crystal; theory; remark; static dielectric constant
amorphous Hf0.86Al0.14O1.93; ML-r²SCAN; a learned potential made the glass; 17.9
amorphous Sb0.33Te0.35S0.32; ML-r²SCAN; a learned potential made the glass; 34.7
amorphous Mg0.71Sr0.29O; ML-r²SCAN; a learned potential made the glass; 11.4
amorphous Sc0.4Ge0.33La0.27O1.665; ML-r²SCAN; a learned potential made the glass; 16.9
amorphous Ge0.41Sb0.09Se0.3S0.2; ML-r²SCAN; a learned potential made the glass; 19.4
amorphous Y40Si40Al20 oxide; ML-r²SCAN; a learned potential made the glass; 10.2
amorphous B0.39Si0.3Ge0.23In0.08O1.765; ML-r²SCAN; a learned potential made the glass; 4.81
amorphous Zn0.51Ge0.25W0.17Te0.07O1.66; ML-r²SCAN; a learned potential made the glass; 11.5
amorphous AlSiGeOxNy (Al:Si:Ge = 66:26:8, O:N = 62:38); ML-r²SCAN; a learned potential made the glass; 8.8
amorphous Sb0.52Te0.07S0.41; ML-r²SCAN; a learned potential made the glass; 28.4
amorphous Ti0.44Zr0.45La0.11O1.945; ML-r²SCAN; a learned potential made the glass; 26.1
amorphous Bi56Hf20Fe13Ba11 oxide; ML-r²SCAN; a learned potential made the glass; 20.7
amorphous Si54La27Zr19 oxynitride with 17% N; ML-r²SCAN; a learned potential made the glass; 13.7
amorphous GeAlSiOxNy (Ge:Al:Si = 47:45:8, O:N = 78:22); ML-r²SCAN; a learned potential made the glass; 9.0
amorphous HfAlOxNy (Hf:Al = 87:13, O:N = 67:33); ML-r²SCAN; a learned potential made the glass; 21.6
amorphous Ge53Mn32Al15 oxide; ML-r²SCAN; a learned potential made the glass; 7.9